Estimates for ideal, clean interfaces

C15 YNi₂(111)/trigonal SrMg₂As₂(101̄1) interface by estimated r2SCAN+rVV10 (remark: this method failed a lab check: work of separation) → work of interfacial separation 1.83 J m⁻²